Au5Ge (#12), (011) face; ML-RPBE; surface energy σ 0.39 J m-2
K2LiGdH6 (#225), (111) face; ML-r²SCAN+rVV10; valence band maximum below the vacuum level 4.34 eV
KAlSiO4 (#62); ML-r2SCAN (remark: without LO-TO splitting); highest optical phonon frequency at Γ 1141 cm^-1
Gd3AlAs2O9 (Cmcm); ML-PBEsol+U (remark: without LO-TO splitting); highest optical phonon frequency at Γ 830 cm^-1
R-3m PtTe (0001) covered by P-62m Pd2Ge (10-10); ML-r²SCAN+rVV10 (remark: this method failed a lab check); interfacial work of separation 1.33 J m-2
amorphous Ge25Te4Se71; ML-HSE06 (remark: a learned potential made the glass); estimated band gap Eg excluding band-tail states 2.31 eV
Sr3(AlO3)2 (R-3c), (0001) surface, from the bulk band edges; ML-r2SCAN; valence band maximum below the vacuum level 4.80 eV
amorphous Al2O3 covered by crystalline RuW; ML-r2SCAN (remark: a learned potential made the glass); unrelaxed W_sep 2.39 J m-2
SrBi2Nb2O9 (strontium bismuth niobium oxide) (#36), Nb vacancy (VNb); ML-r²SCAN with HSE06 band edges (remark: further charges may be stable); (+/0) level relative to the valence band maximum 0.89 eV
Sb (0001) on top of AlF3 (10−10); ML-r²SCAN+rVV10 with HSE06 band edges; Schottky barrier height for electrons 2.19 eV
ZrIr6Al5 (#65); ML-r2SCAN; shear elastic modulus 110 GPa
I4/mmm Gd2BiO2 (001) on F-43m AlAs (110); ML-r²SCAN+rVV10 with HSE06 band edges (remark: this method failed a lab check; 4f levels left out); Schottky barrier height for electrons 0.76 eV
amorphous niobium titanium germanium oxide (Ti/(Nb+Ti+Ge) = 0.41, Ge/(Nb+Ti+Ge) = 0.12); ML-r²SCAN with HSE06's shift (remark: a learned potential made the glass; this method failed a lab check); estimated optical band gap Eg from the Tauc plot 4.13 eV
Ti5Zn12CoPdAu5 (#65); ML-r2SCAN; Drude plasma energy ħΩ_p 2.72 eV
amorphous Ge22Ga25Se53; ML-r²SCAN+rVV10 (remark: a learned potential made the glass); density 4.81 g/cc
HfY7N8 (Fm-3m), N migration by the vacancy mechanism, path: the easiest; ML-r²SCAN on a learned potential's paths; activation barrier for hopping 3.53 eV
LiGd2IrO6 (#14); ML-HSE06; high-frequency dielectric constant ε∞ 5.38
CoNiB (Fmmm), (101) surface; ML-r2SCAN; adsorption energy E_ads of O at the r2SCAN level -0.54 eV
Bi4SnO9 (#13); ML-r2SCAN; electron effective mass m* 1.37 m_0
amorphous Si55C19B17H9 at 2.275 g/cm³; ML-r2SCAN (remark: a learned potential made the glass); static relative permittivity 16.4
Cu3SiTe (I4/mmm), (110) surface; ML-r2SCAN; adsorption energy E_ads of C at the r2SCAN level 3.47 eV
Ba2MnWO8 (#82); ML-HSE06; estimated energy gap 2.02 eV
Pnma ThS2 (100) deposited on P4_2/mnm SnO2 (100); ML-r²SCAN+rVV10 with HSE06 band edges; Ev(film) - Ev(substrate) 2.40 eV
Cs3TaS4 (Pnma); ML-r²SCAN and r²SCAN+rVV10; static relative permittivity 6.9